Compound	Symmetry	Theory	Surface energy σ [J/m2]
(10-11)-oriented ordered ZrSn$_{0.4}$Ge$_{0.6}$ surface	R-3m	ML-r²SCAN	1.35